Q: What does ML-r2SCAN give for Sb2Sc2Zn15 (space group R-3m)?
A: The ε2^inter(5 eV) is 5.61.

Q: What does ML-r2SCAN give for Rh4Si3Sr (space group P21/m)?
A: The ε2^inter(5 eV) is 6.59.

Q: What does ML-r2SCAN give for La12Lu8Zn2Ge3N10 (space group P3m1)?
A: The ε2^inter(5 eV) is 6.83.

Task: estimate the ML-r2SCAN+rVV10 result for Ag2Bi6Pt (space group P-31m).
Answer: ε2^inter(5 eV) 4.79

Q: What does ML-r2SCAN+rVV10 give for Ag6MgSn2 (space group P4/mmm)?
A: The ε2^inter(5 eV) is 3.77.

Task: estimate the ML-r2SCAN result for YSc2AlP4 (space group P2/m).
Answer: ε2^inter(5 eV) 9.9

Task: estimate the ML-r2SCAN+rVV10 result for Cr2K2Te6Ti (space group C2/m).
Answer: ε2^inter(5 eV) 6.92

Task: estimate the ML-r2SCAN result for Ga4LiZn5 (space group I-4m2).
Answer: ε2^inter(5 eV) 2.47

Q: What does ML-r2SCAN give for Li2MgPaS4 (space group I-4m2)?
A: The ε2^inter(5 eV) is 6.86.

Task: estimate the ML-r2SCAN result for CaAsGa (space group Pmmn).
Answer: ε2^inter(5 eV) 9.1

Task: estimate the ML-r2SCAN result for FeGe4P (space group I4/mcm).
Answer: ε2^inter(5 eV) 11.9

Task: estimate the ML-r2SCAN result for Au2Co3W2 (space group R-3m).
Answer: ε2^inter(5 eV) 10.1

Q: What does ML-r2SCAN give for Sr3Zn (space group Pnma)?
A: The ε2^inter(5 eV) is 2.03.

Task: estimate the ML-r2SCAN result for In2MgRh (space group R3m).
Answer: ε2^inter(5 eV) 6.79

Task: estimate the ML-r2SCAN result for Y3Mg9Rh2 (space group Immm).
Answer: ε2^inter(5 eV) 4.30

Q: What does ML-r2SCAN give for Ba2Ga2Mn2Sn3Ti4 (space group Cmmm)?
A: The ε2^inter(5 eV) is 7.67.

Task: estimate the ML-r2SCAN result for ordered Al0.5Ga0.5Fe4Cu2Ni (space group Immm).
Answer: ε2^inter(5 eV) 6.62

Q: What does ML-r2SCAN give for GaY2Zn16 (space group R3m)?
A: The ε2^inter(5 eV) is 5.11.

Task: estimate the ML-r2SCAN result for Pd6RuW16 (space group F-43m).
Answer: ε2^inter(5 eV) 16.5

Task: estimate the ML-r2SCAN result for Bi3FeSrZr (space group R-3m).
Answer: ε2^inter(5 eV) 8.8

Task: estimate the ML-r2SCAN result for Ag2Au5Y (space group I4/mmm).
Answer: ε2^inter(5 eV) 5.94

Q: What does ML-r2SCAN give for ZrPtZn5 (space group P4/mmm)?
A: The ε2^inter(5 eV) is 9.1.

Q: What does ML-r2SCAN give for O6Ra2ReSr (space group Cm)?
A: The ε2^inter(5 eV) is 2.49.

Task: estimate the ML-r2SCAN result for Ga3NiSr (space group Cmcm).
Answer: ε2^inter(5 eV) 6.86

Task: estimate the ML-r2SCAN result for AlCa3La3 (space group Cmcm).
Answer: ε2^inter(5 eV) 3.34

Q: What does ML-r2SCAN give for BaCuSn2 (space group Cmcm)?
A: The ε2^inter(5 eV) is 6.43.

Task: estimate the ML-r2SCAN result for Nb2Si4Ta3 (space group P21/c).
Answer: ε2^inter(5 eV) 11.5

Q: What does ML-r2SCAN give for Ge2LaNi2 (space group I4/mmm)?
A: The ε2^inter(5 eV) is 9.9.

Task: estimate the ML-r2SCAN result for Au2Ga2Mg (space group P63/mmc).
Answer: ε2^inter(5 eV) 3.93

Q: What does ML-r2SCAN give for Al3NiY (space group Pnma)?
A: The ε2^inter(5 eV) is 8.9.

Task: estimate the ML-r2SCAN result for BBa2Cu6Zn (space group I4mm).
Answer: ε2^inter(5 eV) 4.40

Q: What does ML-r2SCAN+rVV10 give for Ti4Tl3Te10S2 (space group Immm)?
A: The ε2^inter(5 eV) is 6.97.